Machine-learning estimates, not calculations

{"formula": "SnF₄(001) (I4/mmm) covered by CuAlO₂(10-10) (P6₃/mmc)", "xc": "ML-r2SCAN+rVV10", "ideal work of separation [J m⁻²]": 0.45}
{"formula": "Mg(0001) (P6₃/mmc) covered by Ti₃B₄(001) (Immm)", "xc": "ML-r2SCAN+rVV10", "ideal work of separation [J m⁻²]": 1.88}
{"formula": "AlGaAs₂(112) (P-4m2) [zincblende (110)] covered by V₃Sb(110) (Pm-3n)", "xc": "ML-r2SCAN+rVV10", "remark": "this method failed a lab check: work of separation", "ideal work of separation [J m⁻²]": 3.51}
{"formula": "PaN(111) (Fm-3m) covered by W(111) (Im-3m)", "xc": "ML-r2SCAN+rVV10", "ideal work of separation [J m⁻²]": 4.28}
{"formula": "TaGe₂(0001) (P6₂22) covered by Os(0001) (P6₃/mmc)", "xc": "ML-r2SCAN+rVV10", "ideal work of separation [J m⁻²]": 4.41}
{"formula": "MgCN₂(01-12) (R-3m) covered by PbTe(100) (Fm-3m)", "xc": "ML-r2SCAN+rVV10", "ideal work of separation [J m⁻²]": 0.3}
{"formula": "Pd₃Sn(111) (Pm-3m) covered by YB₆(111) (Pm-3m)", "xc": "ML-r2SCAN+rVV10", "ideal work of separation [J m⁻²]": 2.84}
{"formula": "F-43m CdS(100) on Pm-3m ScF3(100)", "xc": "ML-r2SCAN+rVV10", "ideal work of separation [J m⁻²]": 1.14}
{"formula": "VTc(110) (Pm-3m) covered by ScNi₂(111) (Fd-3m)", "xc": "ML-r2SCAN+rVV10", "ideal work of separation [J m⁻²]": 4.7}
{"formula": "film of TiAl(101) on PdSi(111)", "xc": "ML-r2SCAN+rVV10", "remark": "this method has passed no lab check, and failed one on pairs that react", "ideal work of separation [J m⁻²]": 3.02}
{"formula": "OsSi(100) (P2₁3) covered by CdAs₂O₆(10-10) (P-31m)", "xc": "ML-r2SCAN+rVV10", "ideal work of separation [J m⁻²]": 3.8}
{"formula": "AlB₂(10-11) (P6/mmm) covered by Mo(110) (Im-3m)", "xc": "ML-r2SCAN+rVV10", "ideal work of separation [J m⁻²]": 4.13}